Predictions of a model fitted to DFT for known or invented materials (not first-principles results)

When a missing mercury atom in F$_{6}$GaHgLi (P-31c, no. 163) (in the growth that favours it most) is calculated with ML-r²SCAN with HSE06 band edges (remark: further charges may be stable), the formation energy with Fermi level in mid gap is 2.07 eV.
When interstitial O in Ni2Ti3O8 (P4332) (in the growth that favours it most) is calculated with ML-r²SCAN with HSE06 band edges (remark: further charges may be stable), the formation energy with Fermi level in mid gap is 2.59 eV.
We ran ML-r²SCAN with HSE06 band edges on fluorine at the oxygen position in B$_{6}$HfO$_{18}$Sr$_{7}$ (R-3, no. 148) (in the growth that favours it most) (remark: further charges may be stable) and found that its formation energy with Fermi level in mid gap is 0.56 eV.
When phosphorus at the tin position in Ge$_{3}$O$_{8}$Sn (Immm, no. 71) (in the growth that favours it most) is calculated with ML-r²SCAN with HSE06 band edges (remark: further charges may be stable), the formation energy with Fermi level in mid gap is -0.63 eV.
We ran ML-r²SCAN with HSE06 band edges on Ca on Mn's site in Mn2IrS4 (P4122) (in the growth that favours it most) (remark: further charges may be stable) and found that its formation energy with Fermi level in mid gap is 0.98 eV.
When interstitial O in Dy2O3 (C2/m) (in the growth that favours it most) is calculated with ML-r²SCAN with HSE06 band edges (remark: further charges may be stable), the formation energy with Fermi level in mid gap is 0.70 eV.
When a native tellurium interstitial in F$_{2}$Sr$_{2}$Te (I4/mmm, no. 139) (in the growth that favours it most) is calculated with ML-r²SCAN with HSE06 band edges (remark: further charges may be stable), the formation energy with Fermi level in mid gap is 2.38 eV.
We ran an ML model of the study of a defect (r²SCAN, against HSE06's band edges, with one trapped carrier's self-interaction removed) on interstitial hydrogen in O$_{8}$SnTi$_{3}$ (P2, no. 3) (remark: further charges may be stable) and found that its defect's formation energy in mid-gap, under the growth that favours it is -0.56 eV.
We ran ML-r²SCAN with HSE06 band edges on zirconium at the scandium position in scandium mononitride (Fm-3m, no. 225) (in the growth that favours it most) (remark: further charges may be stable) and found that its formation energy with Fermi level in mid gap is -0.81 eV.
We ran ML-r²SCAN with HSE06 band edges on zirconium at the bismuth position in high-temperature monoclinic bismuth(III) phosphate (in the growth that favours it most) (remark: further charges may be stable) and found that its formation energy with Fermi level in mid gap is 0.92 eV.
When aluminum at the silicon position in terbium disilicate (P2$_{1}$/c, no. 14) (in the growth that favours it most) is calculated with ML-r²SCAN with HSE06 band edges (remark: further charges may be stable), the formation energy with Fermi level in mid gap is 0.08 eV.
We ran ML-r²SCAN with HSE06 band edges on a native oxygen interstitial in niobium oxytrifluoride (Cc, no. 9) (in the growth that favours it most) (remark: further charges may be stable) and found that its formation energy with Fermi level in mid gap is 2.52 eV.
When a gadolinium antisite on the molybdenum site in Gd$_{14}$Mo$_{5}$O$_{36}$ (C2, no. 5) (in the growth that favours it most) is calculated with ML-r²SCAN with HSE06 band edges (remark: further charges may be stable), the formation energy with Fermi level in mid gap is 2.89 eV.
When interstitial Rb in Rb2CaCe2Se6 (P3m1) (in the growth that favours it most) is calculated with ML-r²SCAN+rVV10 with HSE06 band edges (remark: further charges may be stable), the formation energy with Fermi level in mid gap is 0.73 eV.
We ran ML-r²SCAN with HSE06 band edges on a native oxygen interstitial in manganese orthogermanate (P-42m, no. 111) (in the growth that favours it most) (remark: further charges may be stable) and found that its formation energy with Fermi level in mid gap is 1.99 eV.
When La on Ba's site in Ba3InSe4Br (I4/mcm) (in the growth that favours it most) is calculated with ML-r²SCAN+rVV10 with HSE06 band edges (remark: further charges may be stable), the formation energy with Fermi level in mid gap is 0.26 eV.
We ran ML-r²SCAN with HSE06 band edges on a strontium antisite on the barium site in BaLu$_{24}$O$_{48}$Sr$_{11}$ (Imm2, no. 44) (in the growth that favours it most) (remark: further charges may be stable) and found that its formation energy with Fermi level in mid gap is -0.20 eV.
We ran an ML model of the study of a defect (r²SCAN, against HSE06's band edges) on C vacancy in Be8Ge7CAs4P12 (P1) (remark: further charges may be stable) and found that its defect's formation energy in mid-gap, under the growth that favours it is 1.46 eV.
We ran ML-r²SCAN+rVV10 with HSE06 band edges on a native sulfur interstitial in Bi$_{3}$S$_{6}$Tl (P2$_{1}$/m, no. 11) (in the growth that favours it most) (remark: further charges may be stable) and found that its formation energy with Fermi level in mid gap is 0.75 eV.
When aluminum at the magnesium position in calcium magnesium silicide (Pnma, no. 62) (in the growth that favours it most) is calculated with ML-r²SCAN with HSE06 band edges (remark: further charges may be stable), the formation energy with Fermi level in mid gap is 0.18 eV.
We ran ML-r²SCAN+rVV10 with HSE06 band edges on a missing sulfur atom in LiS$_{7}$SiY$_{3}$ (P6$_{3}$, no. 173) (in the growth that favours it most) (remark: further charges may be stable) and found that its formation energy with Fermi level in mid gap is 1.16 eV.
When a missing germanium atom in GeK$_{2}$Se$_{3}$ (P-1, no. 2) (in the growth that favours it most) is calculated with ML-r²SCAN with HSE06 band edges (remark: further charges may be stable), the formation energy with Fermi level in mid gap is 0.99 eV.
When a missing lithium atom in Li$_{6}$O$_{8}$Pb$_{3}$Sn (P2, no. 3) (in the growth that favours it most) is calculated with ML-r²SCAN with HSE06 band edges (remark: further charges may be stable), the formation energy with Fermi level in mid gap is 0.57 eV.
We ran ML-r²SCAN with HSE06 band edges on a native nitrogen interstitial in C$_{8}$H$_{5}$NO$_{6}$ (C2/c, no. 15) (in the growth that favours it most) (remark: further charges may be stable) and found that its formation energy with Fermi level in mid gap is 3.25 eV.